Estimates, from a fitted model

Columns: ML-estimated band gap [electron-volts]; ML-estimated atomic volume [Å³]
LiTl(SO4)2 is 3.6, 12.70
Cs2KLaCl6 is 6.6, 37.0
Dy3Er(SO)3 is 3.1, 17.86
In₂GeSe₀.₉₉S₀.₀₁ is 0.56, 28.6
Cu₄Ge₇S₁₅.₆₈Se₀.₃₂ is 1.9, 21.3
PbMn₂Se₄ is 0.8, 23.6
Cs₂Te₀.₉₅I₂Br₄O₀.₀₅ is 1.8, 39.2
EuPSe₂.₄Te₀.₆ is 1.7, 27.5